According to ML-HSE06 hybrid DFT, La2OS2(100) surface in P4/nmm, tetragonal (from the bulk band edges) has a valence band maximum below the vacuum level of 5.30 eV.

According to ML-r2SCAN+rVV10, melt-quenched amorphous 81.1ZnO–13.7WO3–5.3In2O3 (mol%) (remark: a learned potential made the glass) has a ρ of 6.15 g/cm^3.

At the ML-GGA-PBEsol level, Y6Sc2In2Ga(100) surface in P4/m, tetragonal shows a work function of 3.28 eV.

According to ML-r2SCAN meta-GGA, TiTa4N5(105) surface in Immm, orthorhombic has a work function of 3.40 eV.

According to ML-HSE06 hybrid DFT, CaMoO4 in P21/c has an estimated band gap of 5.66 eV.

At the ML-r2SCAN+rVV10 level, TbHg(110) [Pm-3m] covered by ZrRh3(111) [Pm-3m] (remark: this method failed a lab check) shows an interfacial work of separation of 3.62 J/m2.

At the ML-r2SCAN meta-GGA level, Ag4Mo2O9(112) surface in P-1, triclinic shows a DFT-r2SCAN CO adsorption energy of -0.77 eV.

At the ML-r2SCAN meta-GGA level, FePdBa in C2/c shows an E_f of -0.14 eV/atom.

According to ML-r2SCAN meta-GGA, ErNiGeSi2 in Cmmm, orthorhombic (remark: 4f levels left out) has an estimated band gap of 0.00 eV.

At the ML-r2SCAN+rVV10 level, Sc2TiS5(20-1) surface in C2/m, monoclinic (from the bulk band edges) shows a valence band maximum below the vacuum level of 6.30 eV.

According to ML-r2SCAN+rVV10, amorphous Zr50Al28Hf14Mg8 oxynitride with 38% N (remark: a learned potential made the glass) has an E-modulus of 152 GPa.

At the ML-r2SCAN with HSE06 band edges level, NiP on AlN(0001) (remark: this method failed a lab check) shows an n-type Schottky barrier of 2.43 eV.

At the ML-r2SCAN+rVV10 level, monolayer SnSe2 on Al(111) shows an unrelaxed interfacial cleavage energy of 4.88 J/m2.

According to ML-r2SCAN meta-GGA, CuS2 on BAs(110) has an interface energy of 0.53 J/m2.

According to ML-r2SCAN+rVV10, MgIn2S4(100) [Fd-3m] covered by ScAs(100) [Fm-3m] (remark: this method failed a lab check) has an interfacial work of separation of 0.71 J/m2.

At the ML-r2SCAN+rVV10 level, a Ru(0001)/TaN-terminated Ta2N(11−21) stack (remark: this method failed a lab check) shows an interfacial work of separation of 4.96 J/m2.

At the ML-r2SCAN meta-GGA level, Al12Sn(100) surface in Im-3, cubic shows a work function of 4.19 eV.

According to ML-r2SCAN meta-GGA, Na4MgBeTe4(1-10) surface in P-1, triclinic has a surface formation energy of 0.25 J/m2.

According to ML-r2SCAN on a learned potential's paths, Hf migration by the interstitial mechanism in HfNiSn in F-43m (path: the easiest) has a migration energy of 2.27 eV.

At the ML-HSE06 hybrid DFT level, CaGa2C2 in P-3m1 shows an estimated band gap of 1.47 eV.

At the ML-r2SCAN+rVV10 with HSE06 band edges level, monolayer SnS2 in contact with As(01-12) (remark: this method failed a lab check) shows an n-type Schottky barrier of 0.22 eV.

At the ML-r2SCAN+rVV10 with HSE06 band edges level, the N_Se defect in Mg2P2Se6 in R-3, rhombohedral (remark: further charges may be stable) shows an E(-/0) - E_VBM of 0.51 eV.

According to ML-r2SCAN meta-GGA, the amorphous SiO2/HfO2 interface modified by an oxide layer of 50 at.% Pb and 50 at.% Mg on a cation basis (remark: a learned potential made the glass; this method failed a lab check; the HfO2 is largely crystalline) has a change in threshold voltage of -0.696 V.

At the ML-r2SCAN meta-GGA level, Nb6NiGa(211) surface in Pm-3, cubic shows a work function of 3.91 eV.